Estimates, from a fitted model

# ML-estimated elastic stiffness c_11 [gigapascals]; ML-estimated total thermal conductivity [W/(m K)]; ML-estimated energy of formation [eV per atom]; ML-estimated bulk modulus B [gigapascals]; ML-estimated Knoop hardness [HV]
Mg2C (magnesium methanide): 273 20 -0.06 100 800
Ge7Mo3: 299 9 -0.15 160 730
Mn2.7Ni0.3Mg: 131 7.8 -0.04 90 609
Sm0.53Lu0.47VO4: 235 6.4 -3.15 130 678
Ho2Zr2O7: 316 1.9 -3.84 170 1300
Cs2K2ReWI12: 17.8 0.39 -0.86 11 70
Al0.09Y0.91N: 295 4.5 -1.85 170 1500
Ba3Sn: 27.0 0.57 -0.50 18 100
HoNi2Se2N: 177 2.7 -0.91 100 536
Ce2Ti2O7: 290 1.9 -3.64 160 900
RbZn3CuCl9: 35.0 0.9 -1.43 18 130
Rb2ZrH4Br2: 43.0 1.3 -1.02 18 160
CeIn12Ni4 (Im-3): 133 23 -0.29 80 380
RbCoO2: 108 5.2 -1.47 62 400
Ho1.95Ni0.05O3: 234 6.8 -3.87 150 900
In0.9As0.1 (I4/mmm): 53 22 -0.07 42 67
SiBe2Se4: 91 6.5 -0.80 65 460
NdTa12: 241 16 0.01 170 380
Nd0.8Ho0.2: 58 10 -0.06 35 53
Eu2CoGe2S6O: 90 1.4 -1.37 51 310
Ti0.64V0.36: 143 14 -0.01 120 320
Al0.5V0.5: 189 44 -0.26 130 420
Fe0.25Co0.75B2: 435 24 -0.24 260 1400
Al0.76Si0.04Co6.32W0.88: 282 19 -0.10 210 510
AlSe: 102 14 -0.98 30 190
Ga4C3: 274 10 0.16 140 900
Tb2Ru2O7 (terbium ruthenate): 327 3.9 -2.50 200 1500
Bi2Pd3: 142 16 -0.31 110 260
AlPSe4: 39.7 2.1 -0.53 21 200
NaFe1.3V0.7PO12S2: 131 2.6 -1.93 52 538
LiNiCl3: 51 1.9 -1.44 26 130
TbVS1.6O2.4: 155 3.2 -2.53 90 543